Compound, Symmetry, Case, Functional, Formation enthalpy [eV]
CaIn2, "P6_3/mmc, hexagonal", "neutral indium vacancy defect (VIn), In-rich", ML-r²SCAN, 1.68
Ca2MnRuO6, P21/c, "neutral O vacancy, O-rich", ML-r²SCAN, 3.72
BGa3N4, Cm, "neutral N vacancy, N-rich", ML-r²SCAN, 3.15
FePd12PtRh2, "P4/mmm, tetragonal", "neutral rhodium vacancy defect (VRh), Rh-rich", ML-r²SCAN, 0.90
Pb3BiGeIr3O14, R-3m, "neutral O vacancy, O-rich", ML-r²SCAN, 0.19
Ni3ZnN, "Pm-3m, cubic", "neutral nitrogen vacancy defect (VN), N-rich", ML-r²SCAN, 0.32
HoCo4B4, "P4_2/nmc, tetragonal", "neutral boron vacancy defect (VB), B-rich", ML-r²SCAN, 1.51
CsZn2HP2O8, "Cmce, orthorhombic", "neutral oxygen vacancy defect (VO), O-rich", ML-r²SCAN, 4.11
Mg4Ti2Si21Mo9, "I4/mmm, tetragonal", "neutral magnesium vacancy defect (VMg), Mg-rich", ML-r²SCAN, 1.54
YPt4B4, "P4_2/n, tetragonal", "neutral platinum vacancy defect (VPt), Pt-rich", ML-r²SCAN, 2.04
AgHg2GaSe4, I-42m, "neutral Ag vacancy, Ag-rich", ML-r²SCAN, 0.75
Mo3CrC3, "P6_3/mmc, hexagonal", "neutral molybdenum vacancy defect (VMo), Mo-rich", ML-r²SCAN, 2.50
Sr3Sc2Se6, "Cmcm, orthorhombic", "neutral selenium vacancy defect (VSe), Se-rich", ML-HSE06+D3, 4.06
CsAcSe2, P63/mmc, "neutral Se vacancy, Se-rich", ML-r2SCAN+rVV10, 5.10
WNi2, "I4/mmm, tetragonal", "neutral nickel vacancy defect (VNi), Ni-rich", ML-r²SCAN, 2.01
Ta2VSb, "Ama2, orthorhombic", "neutral tantalum vacancy defect (Va_Ta), Ta-rich", ML-r2SCAN+rVV10, 2.40
V4Co2N, "Fd-3m, cubic", "neutral vanadium vacancy defect (Va_V), V-rich", ML-r²SCAN, 2.57
germanium selenide, "Fm-3m, cubic", "neutral selenium vacancy defect (VSe), Se-rich", ML-r2SCAN+rVV10, 2.15
monoclinic strontium metaniobate, -, "neutral strontium vacancy defect (VSr), Sr-rich", ML-r²SCAN, 10.91
MgCoSc, "Pnma, orthorhombic", "neutral cobalt vacancy defect (VCo), Co-rich", ML-r²SCAN, 0.67
HfSi2Nb2W12Os2, Cmmm, "neutral Nb vacancy, Nb-rich", ML-r²SCAN, 3.59
AuBa, "Cmcm, orthorhombic", "neutral gold vacancy defect (VAu), Au-rich", ML-r²SCAN, 1.54
Zr3Mo3B2CN3, "Amm2, orthorhombic", "neutral carbon vacancy defect (VC), C-rich", ML-r²SCAN, 1.12
Cu13Ta6Ti6S36, C2/m, "neutral S vacancy, S-rich", ML-r²SCAN, 1.36